Machine-learning estimates, not calculations

crystal & space group & system & theory & result \\
\hline
GaN & - & Sr-Ga pair (Sr_Ga–Ga_N) & surrogate HSE06 & E_bind (Ga_N^{0} + Sr_Ga^{-} ⇌ (Ga_N-Sr_Ga)^{-}, > 0 is attractive) 0.38 eV \\
β-Si3N4 & P63/m & B on Si's site next to Zn on Si's site & surrogate HSE06 & E_bind (B_Si^{0} + Zn_Si^{0} ⇌ (B_Si-Zn_Si)^{0}, > 0 is attractive) 0.69 eV \\
HfO2 & Pca21 & W-Se pair (W_Hf–Se_O) & ML-predicted HSE06 & E_bind (Se_O^{0} + W_Hf^{-} ⇌ (Se_O-W_Hf)^{-}, > 0 is attractive) 0.95 eV \\
wurtzite AlN & P63mc & C on N's site next to Sn on Al's site & ML-HSE06 & E_bind (neutral defects, > 0 is attractive) 4.42 eV \\